Surrogate-model predictions

SiC in F-43m, Ti migration by the vacancy mechanism, 3C, on Si's site, paired with a vacancy of Si, charge +4 by ML-estimated HSE06 -> migration barrier 5.34 eV
ferroelectric orthorhombic HfO<sub>2</sub>, defect pair of Cu incorporated on the Hf sublattice and Sr incorporated on the Hf sublattice by ML-predicted HSE06 -> E<sub>bind</sub> ((Cu<sub>Hf</sub>-Sr<sub>Hf</sub>)′ formed from Cu<sub>Hf</sub>′ + Sr<sub>Hf</sub><sup>×</sup>, energy cost of separating the pair) 1.57 eV